Machine-learning estimates, not calculations

## WC-type MoP(0001) on top of orthorhombic SiS$_{2}$(100)
estimated r2SCAN+rVV10 results
remark: this method failed a lab check: work of separation
work of separation W$_{sep}$: 2.41 J m-2

## cubic SrPd$_{2}$(100) on top of hexagonal Re(10-10)
estimated r2SCAN+rVV10 results
work of separation W$_{sep}$: 3.01 J m-2

## P-3m1 Ba3MgNb2O9(0001) on P63/mmc Al5C3N(0001)
estimated r2SCAN+rVV10 results
work of separation W$_{sep}$: 1.21 J m-2

## cubic Ca(100) on top of cubic Cu$_{3}$TaSe$_{4}$(100)
estimated r2SCAN+rVV10 results
remark: this method failed a lab check: work of separation
work of separation W$_{sep}$: 1.7 J m-2

## β-Mg$_{2}$Si(111) on top of rhombohedral RbErO$_{2}$(10-14)
estimated r2SCAN+rVV10 results
work of separation W$_{sep}$: 0.88 J m-2

## bcc V(100) on top of orthorhombic Sr$_{3}$P$_{4}$(010)
estimated r2SCAN+rVV10 results
remark: this method failed a lab check: work of separation
work of separation W$_{sep}$: 2.58 J m-2

## hexagonal Mg(0001) on top of C15 MgCu$_{2}$(110)
estimated r2SCAN+rVV10 results
work of separation W$_{sep}$: 2.12 J m-2

## I222 Ag2BaSnS4(001) on Fm-3m SrCl2(110)
estimated r2SCAN+rVV10 results
work of separation W$_{sep}$: 0.52 J m-2

## cubic LaRh$_{2}$(110) on top of tetragonal TiGa$_{3}$(001)
estimated r2SCAN+rVV10 results
work of separation W$_{sep}$: 3.38 J m-2

## Os(0001)–B-terminated ZrB$_{2}$(0001) interface
estimated r2SCAN+rVV10 results
remark: this method has passed no lab check, and failed one on pairs that react
work of separation W$_{sep}$: 5.43 J m-2

## cubic FeNi$_{3}$(110) on top of orthorhombic IrGe(001)
estimated r2SCAN+rVV10 results
work of separation W$_{sep}$: 3.48 J m-2

## Na(110)–SnO$_{2}$(110) interface
estimated r2SCAN+rVV10 results
remark: this method failed a lab check: a work of adhesion's change between two substrates
work of separation W$_{sep}$: 1.85 J m-2